Properties predicted by machine learning for materials that may not exist (not first-principles results):

ML-r²SCAN gives MgNb2O4 [Pnnm, no. 58] (300 K) a lattice thermal diffusivity of 12.8 mm²/s.
ML-HSE06 predicts that Ag3Cl6FeRb [P1, no. 1] has an index of refraction of 1.82.
ML-r²SCAN gives Ir2Ni [Fdd2, no. 43] a CIE 1976 lightness of 87.7.
ML-r2SCAN+rVV10 gives Gd2MoO14Si2Te2 [Pmn2_1, no. 31] (300 K) a lattice thermal conductivity at a grain size of 100 nm of 1.37 W/mK.